{"compound": "W(110) on BaWO4(101) (scheelite structure)", "method": "ML-r²SCAN+rVV10", "remark": "this method failed a lab check", "metal–substrate work of adhesion Wa (not exceeding 2σ_metal) [J m-2]": 0.76}
{"compound": "CuPd (110) on top of Li3PO4 (110)", "method": "ML-r²SCAN+rVV10", "remark": "this method failed a lab check", "metal–substrate work of adhesion Wa (not exceeding 2σ_metal) [J m-2]": 0.62}
{"compound": "Cr(110) on BaWO4(001) (scheelite structure)", "method": "ML-r²SCAN+rVV10", "remark": "this method failed a lab check", "metal–substrate work of adhesion Wa (not exceeding 2σ_metal) [J m-2]": 1.28}
{"compound": "Al (111) on top of Ti2N (111)", "method": "ML-r²SCAN+rVV10", "remark": "this method failed a lab check", "metal–substrate work of adhesion Wa (not exceeding 2σ_metal) [J m-2]": 2.08}
{"compound": "Au (111) on top of BiOCl (001)", "method": "ML-r²SCAN+rVV10", "remark": "this method failed a lab check", "metal–substrate work of adhesion Wa (not exceeding 2σ_metal) [J m-2]": 0.390}
{"compound": "Ba (110) on top of CeO2 (110)", "method": "ML-r²SCAN+rVV10", "remark": "this method failed a lab check", "metal–substrate work of adhesion Wa (not exceeding 2σ_metal) [J m-2]": 0.89}
{"compound": "Ni (001) on top of Mo2C (110)", "method": "ML-r²SCAN+rVV10", "remark": "this method failed a lab check", "metal–substrate work of adhesion Wa (not exceeding 2σ_metal) [J m-2]": 4.33}
{"compound": "CoAl (110) on top of TaN-terminated ε-TaN-structured TaN (0001)", "method": "ML-r²SCAN+rVV10", "remark": "this method failed a lab check", "metal–substrate work of adhesion Wa (not exceeding 2σ_metal) [J m-2]": 2.73}
{"compound": "Sn (100) on top of WO3 (010)", "method": "ML-r²SCAN+rVV10", "remark": "this method failed a lab check", "metal–substrate work of adhesion Wa (not exceeding 2σ_metal) [J m-2]": 0.55}
{"compound": "Cu (111) on top of baddeleyite-structured ZrO2 (001)", "method": "ML-r²SCAN+rVV10", "remark": "this method failed a lab check", "metal–substrate work of adhesion Wa (not exceeding 2σ_metal) [J m-2]": 1.08}
{"compound": "TiAl (101) on top of MoSi-terminated Mo3Si (001)", "method": "ML-r²SCAN+rVV10", "remark": "this method failed a lab check", "metal–substrate work of adhesion Wa (not exceeding 2σ_metal) [J m-2]": 3.87}
{"compound": "V (110) on top of GaPO4 (01−12)", "method": "ML-r²SCAN+rVV10", "remark": "this method failed a lab check", "metal–substrate work of adhesion Wa (not exceeding 2σ_metal) [J m-2]": 2.38}
{"compound": "La(111) on Ti-ended Ti2SnC(0001) (211 MAX structure)", "method": "ML-r²SCAN+rVV10", "remark": "this method failed a lab check", "metal–substrate work of adhesion Wa (not exceeding 2σ_metal) [J m-2]": 1.73}
{"compound": "Hf (0001) on top of NiSi (210)", "method": "ML-r²SCAN+rVV10", "remark": "this method failed a lab check", "metal–substrate work of adhesion Wa (not exceeding 2σ_metal) [J m-2]": 4.06}
{"compound": "Ru (0001) on top of ReB2 (11−20)", "method": "ML-r²SCAN+rVV10", "remark": "this method failed a lab check", "metal–substrate work of adhesion Wa (not exceeding 2σ_metal) [J m-2]": 5.5}
{"compound": "Cr (110) on top of TiSi (110)", "method": "ML-r²SCAN+rVV10", "remark": "this method failed a lab check", "metal–substrate work of adhesion Wa (not exceeding 2σ_metal) [J m-2]": 3.52}
{"compound": "Al3Sc(111) on ZrO2(110) (polar orthorhombic hafnia structure)", "method": "ML-r²SCAN+rVV10", "remark": "this method failed a lab check", "metal–substrate work of adhesion Wa (not exceeding 2σ_metal) [J m-2]": 1.52}
{"compound": "Re(0001) on B-ended VB2(0001) (aluminium diboride structure)", "method": "ML-r²SCAN+rVV10", "remark": "this method failed a lab check", "metal–substrate work of adhesion Wa (not exceeding 2σ_metal) [J m-2]": 5.1}
{"compound": "Co (0001) on top of Ti2N (111)", "method": "ML-r²SCAN+rVV10", "remark": "this method failed a lab check", "metal–substrate work of adhesion Wa (not exceeding 2σ_metal) [J m-2]": 3.34}
{"compound": "Sb (0001) on top of PbF2 (110)", "method": "ML-r²SCAN+rVV10", "remark": "this method failed a lab check", "metal–substrate work of adhesion Wa (not exceeding 2σ_metal) [J m-2]": 0.244}
{"compound": "W (110) on top of LaGaO3 (120)", "method": "ML-r²SCAN+rVV10", "remark": "this method failed a lab check", "metal–substrate work of adhesion Wa (not exceeding 2σ_metal) [J m-2]": 2.14}
{"compound": "Pt (111) on top of Pt2Si (100)", "method": "ML-r²SCAN+rVV10", "remark": "this method failed a lab check", "metal–substrate work of adhesion Wa (not exceeding 2σ_metal) [J m-2]": 3.57}
{"compound": "CoAl (110) on top of Ti-terminated PbTiO3 (100)", "method": "ML-r²SCAN+rVV10", "remark": "this method failed a lab check", "metal–substrate work of adhesion Wa (not exceeding 2σ_metal) [J m-2]": 1.48}
{"compound": "TiN (001) on top of tetragonal zirconia-structured ZrO2 (101)", "method": "ML-r²SCAN+rVV10", "remark": "this method failed a lab check", "metal–substrate work of adhesion Wa (not exceeding 2σ_metal) [J m-2]": 1.32}